Within ML-r²SCAN, glassy La-doped SiO2 (16 cation % La) (remark: a learned potential made the glass) is found to have an estimated band gap (tail states included) of 4.56 eV. glassy antimony-tellurium (27 at.% Sb and 73 at.% Te) was studied in ML-HSE06 (remark: a learned potential made the glass), where its estimated energy gap excluding band tails equals 1.09 eV. Within ML-HSE06, amorphous Sb52La48 oxynitride with 40% N (remark: a learned potential made the glass) is found to have an estimated band gap (tail states included) of 2.97 eV. Within ML-HSE06, glassy Ga35.4Y6Sc1.7O40.9N15.9 (remark: a learned potential made the glass) is found to have an estimated band gap (tail states included) of 3.39 eV. amorphous Ge31Ga7S48Te14 was studied in ML-r2SCAN+D3 (remark: a learned potential made the glass), where its estimated energy gap excluding band tails equals 1.60 eV. glassy Ga39.8Sc1.7O51.6N7 was studied in ML-r²SCAN (remark: a learned potential made the glass), where its estimated band gap (tail states included) equals 2.73 eV. glassy silicon-arsenic-tellurium (33 at.% Si, 26 at.% As and 41 at.% Te) was studied in ML-r2SCAN+D3 (remark: a learned potential made the glass), where its estimated energy gap excluding band tails equals 1.31 eV. Within ML-HSE06, amorphous Si42La31Sc27 oxide (remark: a learned potential made the glass) is found to have an estimated band gap (tail states included) of 5.67 eV.